Surrogate-model predictions

formula & functional & work of separation W_sep [J/m2] \\
\hline
SiO₂ (100) (I4̄2d)/TbN (100) interface & surrogate r²SCAN+rVV10 & 1.56 \\
YScO₃ (110)/ThO₂ (110) interface & surrogate r²SCAN+rVV10 & 1.36 \\